Crystal & Symmetry & Theory & Predicted direct band gap with SOC [eV] \\
\hline
Be3SiGe2As6 & P-6m2 & ML-HSE06 & 1.12 \\
Sn2Hg3Ag4S9 & P1 & ML-HSE06 & 1.19 \\
PtNi2S6 & C2/m & ML-HSE06 & 0.86 \\
Ta2MgN4 & R-3 & ML-HSE06 & 3.53 \\
Al2ZnTe2O2 & P1 & ML-r2SCAN+rVV10 & 1.96 \\
MoSnZnO6 & P-31c & ML-r²SCAN & 2.16 \\
AlRhFeHf & F-43m & ML-HSE06 & 0.94 \\
PaKO2S & P4mm & ML-r²SCAN & 2.46 \\